Surrogate-model predictions

ML-predicted HSE06 run on monoclinic HfO2, As on O's site next to interstitial H finished: binding energy (positive if they attract) (As_O(+5) + H_i(+1) → As_O–H_i(+6)) = -0.74 eV
ML-estimated HSE06 run on ZB InP, Li on In's site next to a vacancy of In finished: binding energy (positive if they attract) (between neutral defects) = 1.28 eV
ML-predicted HSE06 run on β-Ga2O3 [C2/m], Sc_Ga-Co_i pair finished: binding energy with pair and constituents neutral = 0.07 eV
surrogate HSE06 run on diamond, one Na atom in an interstitial position paired with an extra H atom between lattice sites at nearest-neighbour distance finished: fixed-charge binding energy (q = +2) = -0.66 eV
ML-predicted HSE06 run on α-Al2O3, complex of Be in place of one Al atom and Hf replacing an Al atom finished: binding energy (positive if they attract) (Be_Al(+1) + Hf_Al(+1) → Be_Al–Hf_Al(+2)) = 0.04 eV
surrogate HSE06 run on 3C-SiC, N on C's site next to interstitial Na finished: charge-neutral pair binding energy = -0.2 eV
ML-HSE06 run on wurtzite GaN, F on N's site next to La on Ga's site finished: pair binding energy (F_N(+2) + La_Ga(0) → F_N–La_Ga(+2)) = 0.74 eV
estimated HSE06 run on monoclinic ZrO2 [P21/c], interstitial Na next to interstitial Zr finished: binding energy for Na_i(+1) + Zr_i(-1) → Na_i–Zr_i(0) = 0.53 eV
ML-predicted HSE06 run on wurtzite AlN [P63mc], first-neighbour pair formed by a single Re atom replacing Al and the B_Al substitutional defect finished: binding energy (attraction positive) for B_Al(0) + Re_Al(-1) + e⁻ → B_Al–Re_Al(-2) = 0.46 eV
estimated HSE06 run on HfZrO4 [Pc], P on Hf's site next to interstitial H, an ordered alloy finished: fixed-charge binding energy for P_Hf(+1) + H_i(-1) → P_Hf–H_i(0) = 1.78 eV
ML-HSE06 run on diamond-cubic Ge [Fd-3m], nearest-neighbour configuration of the Cl_i defect and the Ga_Ge substitutional defect finished: binding energy associated with Ga_Ge(-1) + Cl_i(+1) → Ga_Ge–Cl_i(0) = 0.68 eV
ML-estimated HSE06 run on diamond cubic Si [Fd-3m], one Mn atom in an interstitial position directly beside the Fe interstitial finished: binding energy (positive if they attract) (Fe_i(0) + Mn_i(0) → Fe_i–Mn_i(0)) = 0.57 eV